Estimates for ideal, clean interfaces

| Compound | Method | Remark | Work of separation [J/m2] |
|---|---|---|---|
| I4/mmm NbGa3(001) on I4/mmm Tb2O2Te(102) | ML-predicted r2SCAN+rVV10 | this method failed a lab check: work of separation | 1.27 |
| WC(11-20) grown on ilmenite-type CaSnO3(10-14) | ML-predicted r2SCAN+rVV10 | this method failed a lab check: work of separation | 2.19 |
| Zr2Ni(110) grown on MgSb2O6(101) | ML-predicted r2SCAN+rVV10 | this method failed a lab check: work of separation | 4.81 |
| Ni2In3(0001) grown on Al(111) | ML-predicted r2SCAN+rVV10 | - | 1.67 |
| P42/nmc Nb4O5(100) on P-3m1 MgBr2(0001) | ML-predicted r2SCAN+rVV10 | this method failed a lab check: work of separation | 0.54 |
| MgPd(110) grown on LaPt2(110) | ML-predicted r2SCAN+rVV10 | - | 2.37 |
| W2B(001) grown on GaAs(100) | ML-predicted r2SCAN+rVV10 | this method failed a lab check: work of separation | 3.5 |
| AlSb(110) grown on RbHoSe2(10-14) | ML-predicted r2SCAN+rVV10 | - | 0.47 |
| NbRh3(110) grown on BeS(110) | ML-predicted r2SCAN+rVV10 | this method failed a lab check: work of separation | 1.82 |
| Co2Si(100) grown on TaNi2(112) | ML-predicted r2SCAN+rVV10 | - | 5.37 |
| FeCo(110) grown on CuGaO2(01-12) | ML-predicted r2SCAN+rVV10 | this method failed a lab check: work of separation | 1.83 |
| Ni3B(010) grown on MoSi2(110) | ML-predicted r2SCAN+rVV10 | - | 4.87 |